Machine-learning estimates, not calculations

{"formula": "tetrapalladium sulfide (001) (P-421c) with a tungsten carbide (10-10) (P-6m2) overlayer", "xc": "ML-r²SCAN+rVV10", "separation work [J/m^2]": 3.42}
{"formula": "P4/mmm NbIr(110) on P6/mmm HfB2(0001)", "xc": "ML-r²SCAN+rVV10", "separation work [J/m^2]": 5.75}
{"formula": "tantalum nitride (10-11) (P-6m2) with a vanadium monoboride (010) (Cmcm) overlayer", "xc": "ML-r²SCAN+rVV10", "separation work [J/m^2]": 4.6}
{"formula": "interface between ruthenium(0001) and C-terminated Ti3AlC(111) (antiperovskite type)", "xc": "ML-r²SCAN+rVV10", "remark": "this method has passed no lab check, and failed one on pairs that react", "ideal work of separation (W_sep) [J/m^2]": 5.25}
{"formula": "Nb4AlC3(0001) (P63/mmc) with a zirconium digermanide (010) (Cmcm) overlayer", "xc": "ML-r²SCAN+rVV10", "separation work [J/m^2]": 4.37}
{"formula": "InGaO3(0001) (P63/mmc) with a tungsten mononitride (0001) (P-6m2) overlayer", "xc": "ML-r²SCAN+rVV10", "remark": "this method failed a lab check: work of separation", "separation work [J/m^2]": 3.15}
{"formula": "lead sulfide (100) (Fm-3m) with a zinc antimonate (100) (P42/mnm) overlayer", "xc": "ML-r²SCAN+rVV10", "separation work [J/m^2]": 0.6}
{"formula": "tantalum monoboride (010) (Cmcm) with a TiGa3(112) (I4/mmm) overlayer", "xc": "ML-r²SCAN+rVV10", "separation work [J/m^2]": 4.19}
{"formula": "ruthenium aluminide (100) (Pm-3m) with a dicobalt boride (110) (I4/mcm) overlayer", "xc": "ML-r²SCAN+rVV10", "separation work [J/m^2]": 4.88}
{"formula": "zinc sulfide (111)A (F-43m) with a Hf3Ge2(110) (P4/mbm) overlayer", "xc": "ML-r²SCAN+rVV10", "remark": "this method failed a lab check: work of separation", "separation work [J/m^2]": 2.12}
{"formula": "holmium oxide (110) (Ia-3) with a gallium antimonide (110) (F-43m) overlayer", "xc": "ML-r²SCAN+rVV10", "separation work [J/m^2]": 0.51}
{"formula": "vanadium(110) (Im-3m) with a ScRh3(100) (Pm-3m) overlayer", "xc": "ML-r²SCAN+rVV10", "separation work [J/m^2]": 6.01}
{"formula": "AlGaAs2(001) (P-4m2) [zincblende (100)] with a platinum(100) (Fm-3m) overlayer", "xc": "ML-r²SCAN+rVV10", "remark": "this method failed a lab check: work of separation", "separation work [J/m^2]": 2.64}
{"formula": "potassium aurate (010) (Pmmm) with an AlGaAs2(100) (P-4m2) [zincblende (110)] overlayer", "xc": "ML-r²SCAN+rVV10", "separation work [J/m^2]": 0.23}
{"formula": "indium phosphide (110) (F-43m) with a titanium monosilicide (110) (Pnma) overlayer", "xc": "ML-r²SCAN+rVV10", "remark": "this method failed a lab check: work of separation", "separation work [J/m^2]": 1.53}
{"formula": "Pnma NiGe(001) on C2/m AlNbO4(001)", "xc": "ML-r²SCAN+rVV10", "remark": "this method failed a lab check: work of separation", "separation work [J/m^2]": 0.57}